Estimates for ideal, clean interfaces

[ML-estimated r2SCAN+rVV10] WC (10-10) on CuScO2 (11-20) (remark: this method failed a lab check: work of separation): work of separation = 1.37 J/m²
[ML-estimated r2SCAN+rVV10] Fm-3m K2PtCl6(100) on Fm-3m SrF2(111): work of separation = 0.16 J/m²
[ML-estimated r2SCAN+rVV10] ErNiSb (110) on Cu2SiSe3 (010): work of separation = 1.48 J/m²
[ML-estimated r2SCAN+rVV10] Mo3Ga (110) on YZn (100): work of separation = 3.84 J/m²
[ML-estimated r2SCAN+rVV10] P63mc InN(10-10) on Cmcm BaPdS2(010): work of separation = 1.67 J/m²
[ML-estimated r2SCAN+rVV10] Fm-3m TbTe(100) on P63/mmc LiO(10-10) (remark: this method failed a lab check: work of separation): work of separation = 1.72 J/m²
[ML-estimated r2SCAN+rVV10] Pt2Si3 (10-10) on Ta3Al2C (110): work of separation = 3.49 J/m²
[ML-estimated r2SCAN+rVV10] TiO (20-1) on RhSi (100): work of separation = 2.58 J/m²
[ML-estimated r2SCAN+rVV10] bcc W (110) on NbP (101): work of separation = 4.48 J/m²
[ML-estimated r2SCAN+rVV10] CrB (021) on TaS2 (0001): work of separation = 2.77 J/m²
[ML-estimated r2SCAN+rVV10] K2Se3 (110) on Bi2O2Se (101): work of separation = 0.43 J/m²
[ML-estimated r2SCAN+rVV10] KLaTe2 (01-12) on RbHoSe2 (10-14): work of separation = 0.39 J/m²
[ML-estimated r2SCAN+rVV10] Co2MnGe (110) on ScAl3 (111): work of separation = 3.47 J/m²
[ML-estimated r2SCAN+rVV10] Pm-3m VRh3(110) on Pm-3m ScPt(110): work of separation = 3.86 J/m²
[ML-estimated r2SCAN+rVV10] AgMg (110) in contact with CeO2 (110) (fluorite type) (remark: this method failed a lab check: a work of adhesion's change between two substrates): work of separation = 1.58 J/m²
[ML-estimated r2SCAN+rVV10] Pnma Sb2Se3(100) on Cmc21 ZrGeTe4(010): work of separation = 0.33 J/m²
[ML-estimated r2SCAN+rVV10] Rb2PtCl6 (110) on InGaP2 (100) [zincblende (110)]: work of separation = 0.34 J/m²
[ML-estimated r2SCAN+rVV10] Pm-3n Nb3Pt(111) on Fm-3m Cu(100): work of separation = 3.53 J/m²
[ML-estimated r2SCAN+rVV10] Pd3P2S8 (0001) on NaErS2 (0001): work of separation = 0.28 J/m²
[ML-estimated r2SCAN+rVV10] TaN (10-10) (P-62m) on CsCl (110) (remark: this method failed a lab check: work of separation): work of separation = 0.93 J/m²
[ML-estimated r2SCAN+rVV10] TaS2 (0001) on SiTe2 (0001): work of separation = 0.35 J/m²
[ML-estimated r2SCAN+rVV10] P4/mmm TiAlN2(001) [rock salt (100)] on I4/mcm Ni2B(211): work of separation = 3.05 J/m²
[ML-estimated r2SCAN+rVV10] BaAg2 (011) on MoC (11-20): work of separation = 1.6 J/m²
[ML-estimated r2SCAN+rVV10] ThN (100) on PdSi (011): work of separation = 2.5 J/m²